A fitted model's guesses (not first-principles results).

We ran ML-r2SCAN with HSE06 band edges on the Zr₂Ga–CdS(0001̄) interface (remark: this method failed a lab check) and found that its n-type Schottky barrier is 0.28 eV.

When Sc migration by the interstitial mechanism in ScSiTe in P-4m2 (charge: 2, path: the easiest) is calculated with ML-r2SCAN+rVV10 on a learned potential's paths, the activation barrier for hopping is 0.68 eV.

We ran ML-r2SCAN with HSE06 band edges on Sr-site Li (LiSr) in hexagonal Sr₃Ta₆Si₄O₂₆ in No. 189 (at the allowed chemical potentials that minimize its formation energy) (remark: further charges may be stable) and found that its ΔHf (EF = E_VBM + Eg/2) is 1.08 eV.

When trigonal LiYNi₂Ge₂ in No. 164 is calculated with ML-r²SCAN, the room-temperature resistivity is 18.3 micro-ohm cm.

When K2Pt3Se4 in Fmmm is calculated with ML-r2SCAN+rVV10, the formation energy per atom is -0.75 eV per atom.

We ran ML-r2SCAN+rVV10 on a Ga(010) contact to ML Bi₂Se₃ and found that its unrelaxed work of adhesion is 1.00 J/m^2.

We ran ML-DD-RSH-CAM on a F-on-C antisite (FC) in triclinic GeCOF₆ in No. 1 (remark: further charges may be stable) and found that its charge-state transition level (+1/0) referenced to the VBM is 4.08 eV.

We ran an ML model of the study of adsorption in HSE06 (starting from r2SCAN's structures) on hexagonal Mo₂N₃(0001) in No. 194 and found that its O adsorption energy (HSE06) is 1.21 eV.

When I41/a BaWO4(101) on R-3m RbSmO2(10-14) is calculated with ML-r2SCAN+rVV10 with HSE06 band edges (remark: 4f levels left out), the valence band discontinuity ΔEv (positive if higher in BaWO₄) is -1.94 eV.

We ran ML-r2SCAN+rVV10 on triclinic Mg₅Al₂In₅Ga₃Se₂₀ in No. 1 and found that its isotope-pure κph at T = 300 K, averaged over directions (BTE, r2SCAN) is 3.03 W/(m·K).

When Al0.4375Ga0.5625Sb/CdTe on In0.125Al0.875Sb(001) is calculated with ML-HSE06 with spin–orbit coupling (remark: this method failed a lab check), the valence band discontinuity ΔEv (positive if higher in Al₀.₄₃₇₅Ga₀.₅₆₂₅Sb) is 0.45 eV.

We ran ML-r2SCAN+rVV10 with HSE06 band edges on a Rh(100) contact to ML Bi₂Te₃ (remark: this method failed a lab check) and found that its n-type Schottky barrier is -0.51 eV.

We ran ML-r²SCAN on orthorhombic Ca₂ZrO₄ in No. 61 and found that its static dielectric constant ε0 is 19.6.

We ran an ML model of a learned potential on melt-quenched amorphous Ge–As–Se (15 at.% Ge, 46 at.% As and 39 at.% Se) and found that its mass per unit volume is 4.34 g/cm³.

When Pd and W on each other's sites in WPd7 in P-6m2 (charge: 0) is calculated with ML-r²SCAN, the energy required to interchange two atoms on nearby lattice sites is 0.31 eV.

We ran ML-r2SCAN+rVV10 on monoclinic C₁₄H₁₂BrNO in No. 4 and found that its static dielectric constant ε0 is 3.91.